Read every value below as a machine-learned estimate of what the stated method would give, not as a calculation or measurement. Some random noise has been added.

The predicted solute segregation energy (energy with the dopant at its preferred interface site less that with it in the semiconductor) for an interstitial F atom where amorphous Hf0.6Mg0.4O1.6 meets Si(001) (remark: an idealized interface; a learned potential made the glass), using ML-estimated r2SCAN, is -2.0 eV.
With the ML-estimated r2SCAN functional, the dopant segregation energy (positive if the dopant prefers the semiconductor interior to every interface site) for Sc at an interstitial site at the interface that Si(001) forms with Ag3Sn (relaxed from COD 9011118) (remark: an idealized interface) works out to -2.1 eV.
Density functional theory with ML-estimated r2SCAN puts the best-site segregation energy for one Ag atom in an interstitial position placed at the NbNi3-on-Si(111) interface (remark: an idealized interface) at about -2.1 eV.
The ML-estimated r2SCAN value of the interface segregation energy for interstitial Zr sitting between the Mo (bcc) film and the Si(110) surface (remark: an idealized interface) is -3.1 eV.
The ML-estimated r2SCAN result for the interface segregation energy of the Al-on-Si substitution located at the Si(001)/La5Si3 (relaxed from COD 1531377) boundary (remark: an idealized interface) is -0.6 eV.
The ML-estimated r2SCAN functional places the segregation energy for an extra Mo atom between lattice sites placed at the ScCu-on-Si(001) interface (remark: an idealized interface) at -2.63 eV.
For the interface segregation energy of Te at a site normally held by Si at the boundary between Si(110) and a film of Ir (remark: an idealized interface), ML-estimated r2SCAN yields -1.1 eV.
The ML-estimated r2SCAN data give the segregation energy (final minus initial energy as the dopant leaves the semiconductor interior for the best interface site) for the RhSi (FeSi type)/Si(110) heterointerface hosting Sn occupying one Si site (remark: an idealized interface) as -0.7 eV.
The predicted minimum segregation energy (interface minus semiconductor interior, at the most favourable site) for an interstitial Na atom located at the Ge(110)/Ca2In (relaxed from COD 7222694) boundary (remark: an idealized interface), using ML-estimated r2SCAN, is -0.6 eV.
The ML-estimated r2SCAN prediction for the segregation energy per dopant atom of substitutional N on the Si site at the interface of Si(110) with an overlayer of LaGe (remark: an idealized interface) is -4.2 eV.
